Estimates from a network trained on simulations (not calculations)

ML-r²SCAN+U gives NiBiGaO4 in Imma (remark: without LO-TO splitting) a highest zone-center phonon frequency of 628 cm⁻¹.
ML-r²SCAN gives glassy Ga14P86 (remark: a learned potential made the glass) a static dielectric constant of 12.5.
ML-HSE06 with spin-orbit coupling where it matters, averaged at 300 K gives cubic Be3SnMoN6 in P-43m, no. 215 (carriers: holes) a mean hole mass in HSE06 of 1.14 mₑ.
ML-r²SCAN predicts that the (1 0 -1) triclinic Gd2AsO2 surface in P-1, no. 2 has a surface energy of 0.80 J/m².
ML-r²SCAN+rVV10 gives amorphous Si71La16Ba13 oxynitride with 33% N (remark: a learned potential made the glass) a formation energy of -2.51 eV/atom.
ML-HSE06 + spin-orbit coupling gives the Ga0.5In0.5P/Ga0.25Al0.75As heterojunction (substrate: InP(110)) (remark: this method failed a lab check) a hole barrier from the first layer into the second of -0.04 eV.
ML-r²SCAN+rVV10 gives monoclinic C2Li7PdN6O in P2_1/c, no. 14 a hole mass of 3.7 m_e.
ML-r²SCAN+rVV10 predicts that orthorhombic Sr2InN in Cmcm, no. 63 has a plasma frequency of 2.50 eV.